According to ML-r2SCAN+rVV10 with HSE06 band edges, TmTl(100) deposited on Sc2Te3(001) (remark: this method failed a lab check; 4f levels left out) has an electron barrier of 0.06 eV.

At the ML-r2SCAN+rVV10 with HSE06 band edges level, ZrGe(001) deposited on LaLuO3(100) (remark: this method failed a lab check) shows an electron barrier of 2.71 eV.

At the ML-r2SCAN+rVV10 with HSE06 band edges level, P63/mmc Ti(0001) on Pnma Mg2SiO4(100) (remark: this method failed a lab check) shows an electron barrier of 1.76 eV.

According to ML-r2SCAN+rVV10 with HSE06 band edges, Ag3Sn(100) deposited on CaB2O4(101) (remark: this method failed a lab check) has an electron barrier of 2.95 eV.

At the ML-r2SCAN+rVV10 with HSE06 band edges level, Co2Al9(101) deposited on rhombohedral MoS2(0001) (remark: this method failed a lab check) shows an electron barrier of 0.53 eV.

According to ML-r2SCAN+rVV10 with HSE06 band edges, SrHg(110) deposited on GaAs(110) (remark: this method failed a lab check) has an electron barrier of 0.75 eV.

According to ML-r2SCAN+rVV10 with HSE06 band edges, RuO2(100) deposited on CaGa4O7(100) (remark: this method failed a lab check) has an electron barrier of 2.13 eV.

At the ML-r2SCAN+rVV10 with HSE06 band edges level, PtCoO2(0001) deposited on Zn2PN3(100) (remark: this method failed a lab check) shows an electron barrier of 2.17 eV.

According to ML-r2SCAN+rVV10 with HSE06 band edges, Fm-3m Pt(100) on R-3m RbLuO2(0001) (remark: this method failed a lab check) has an electron barrier of 4.28 eV.

According to ML-r2SCAN+rVV10 with HSE06 band edges, NbB(010) deposited on BaSiF6(11-20) (remark: this method failed a lab check) has an electron barrier of 2.81 eV.

At the ML-r2SCAN+rVV10 with HSE06 band edges level, Fm-3m Al(111) on Cm ScAl3N4(010) [wurtzite (11-20)] (remark: this method failed a lab check) shows an electron barrier of 1.85 eV.

At the ML-r2SCAN+rVV10 with HSE06 band edges level, WC(10-10) deposited on PbI2(0001) [4H polytype] (remark: this method failed a lab check) shows an electron barrier of 0.94 eV.

At the ML-r2SCAN+rVV10 with HSE06 band edges level, LuRh2(110) deposited on hexagonal BN(0001), fit 2 (remark: this method failed a lab check) shows an electron barrier of 2.12 eV.

According to ML-r2SCAN+rVV10 with HSE06 band edges, Fm-3m Cu(110) on Im-3 CoSb3(110) (remark: this method failed a lab check) has an electron barrier of 0.64 eV.

According to ML-r2SCAN+rVV10 with HSE06 band edges, NbIr(100) deposited on tetragonal PbTiO3(100) (remark: this method failed a lab check) has an electron barrier of 0.33 eV.

According to ML-r2SCAN+rVV10 with HSE06 band edges, TmAu(110) deposited on hexagonal MoS2(0001) (remark: this method failed a lab check; 4f levels left out) has an electron barrier of 0.45 eV.

According to ML-r2SCAN+rVV10 with HSE06 band edges, Fm-3m Al(111) on I-42d ZnSiAs2(100) (remark: this method failed a lab check) has an electron barrier of 1.15 eV.

According to ML-r2SCAN+rVV10 with HSE06 band edges, Pt(100) deposited on BaTe(100) (remark: this method failed a lab check) has an electron barrier of 0.62 eV.

According to ML-r2SCAN+rVV10 with HSE06 band edges, Ti3Se4(10-10) deposited on Nb2O5(100) (remark: this method failed a lab check) has an electron barrier of 0.29 eV.

At the ML-r2SCAN+rVV10 with HSE06 band edges level, FePd(101) deposited on SiC(110) (F-43m) (remark: this method failed a lab check) shows an electron barrier of 0.68 eV.

According to ML-r2SCAN+rVV10 with HSE06 band edges, Mg(10-10) deposited on monoclinic BiVO4(110) (remark: this method failed a lab check) has an electron barrier of 0.16 eV.

At the ML-r2SCAN+rVV10 with HSE06 band edges level, TiSi(210) deposited on As2Te3(001) (remark: this method failed a lab check) shows an electron barrier of 0.17 eV.

According to ML-r2SCAN+rVV10 with HSE06 band edges, Zr(0001) deposited on Rb2PtS2(011) (remark: this method failed a lab check) has an electron barrier of 0.45 eV.

At the ML-r2SCAN+rVV10 with HSE06 band edges level, MoSi2(001) deposited on NdN(100) (remark: this method failed a lab check; 4f levels left out) shows an electron barrier of -0.39 eV.

At the ML-r2SCAN+rVV10 with HSE06 band edges level, P21/c MoO2(10-1) on Pnnm RuP2(101) (remark: this method failed a lab check) shows an electron barrier of 0.46 eV.

At the ML-r2SCAN+rVV10 with HSE06 band edges level, Ti5Te4(110) deposited on Ba2ZnN2(001) (remark: this method failed a lab check) shows an electron barrier of 0.56 eV.

At the ML-r2SCAN+rVV10 with HSE06 band edges level, PtGe2(101) deposited on SnSe(010) (Cmcm) (remark: this method failed a lab check) shows an electron barrier of 0.17 eV.

At the ML-r2SCAN+rVV10 with HSE06 band edges level, ZrNi3(10-11) deposited on Sr3P2O8(0001) (remark: this method failed a lab check) shows an electron barrier of 2.75 eV.

According to ML-r2SCAN+rVV10 with HSE06 band edges, YPd3(110) deposited on Cs2ZrCl6(100) (remark: this method failed a lab check) has an electron barrier of 0.73 eV.

According to ML-r2SCAN+rVV10 with HSE06 band edges, C2/m Nb2Se(100) on Fdd2 PdF4(010) (remark: this method failed a lab check) has an electron barrier of 0.76 eV.

At the ML-r2SCAN+rVV10 with HSE06 band edges level, C2/m CuAl(11-2) on P-3m1 SnSe2(0001) (remark: this method failed a lab check) shows an electron barrier of 0.25 eV.

According to ML-r2SCAN+rVV10 with HSE06 band edges, Pm-3m YMg(110) on P21/c La2SiO5(010) (remark: this method failed a lab check) has an electron barrier of 1.41 eV.